Estimates for ideal, clean interfaces

{"compound": "hexagonal Ba₄Ta₂O₉(101̄0) with an orthorhombic YCuS₂(100) overlayer", "method": "ML-predicted r²SCAN+rVV10", "ideal work of separation [J/m²]": 0.84}
{"compound": "P213 CoSi(100) on P63/mmc Lu(10-11)", "method": "ML-predicted r²SCAN+rVV10", "ideal work of separation [J/m²]": 3.79}
{"compound": "monoclinic LaTaO₄(100) with a CsCl-type NdCd(110) overlayer", "method": "ML-predicted r²SCAN+rVV10", "remark": "this method failed a lab check: work of separation", "ideal work of separation [J/m²]": 1.56}
{"compound": "tetragonal Hf₅Te₄(110) with a monoclinic Pt₃Si(101̄) overlayer", "method": "ML-predicted r²SCAN+rVV10", "ideal work of separation [J/m²]": 2.01}
{"compound": "cubic Cu₃Au(100) with a CsCl-type SmRh(100) overlayer", "method": "ML-predicted r²SCAN+rVV10", "ideal work of separation [J/m²]": 3.63}
{"compound": "tetragonal Ba₃SiO₅(001) with a tetragonal SrMoO₄(001) overlayer", "method": "ML-predicted r²SCAN+rVV10", "ideal work of separation [J/m²]": 0.71}
{"compound": "P63/mmc Ru(10-10) on I-43d Y2C3(100)", "method": "ML-predicted r²SCAN+rVV10", "ideal work of separation [J/m²]": 3.24}
{"compound": "Im-3m W(110) on P-43m Cu3NbSe4(110)", "method": "ML-predicted r²SCAN+rVV10", "remark": "this method failed a lab check: work of separation", "ideal work of separation [J/m²]": 1.83}
{"compound": "cubic CdS(110) with a perovskite LaLuO₃(100) overlayer", "method": "ML-predicted r²SCAN+rVV10", "ideal work of separation [J/m²]": 1.15}
{"compound": "Pnma ZrGe(010) on Pm-3n Nb3Au(110)", "method": "ML-predicted r²SCAN+rVV10", "ideal work of separation [J/m²]": 4.16}
{"compound": "fluorite ThO₂(110) with a bcc Cs(110) overlayer", "method": "ML-predicted r²SCAN+rVV10", "remark": "this method failed a lab check: work of separation", "ideal work of separation [J/m²]": 0.43}
{"compound": "Sr(001)–corundum-structured Al₂O₃(112̄0) interface", "method": "ML-predicted r²SCAN+rVV10", "remark": "this method failed a lab check: a work of adhesion's change between two substrates", "ideal work of separation [J/m²]": 1.32}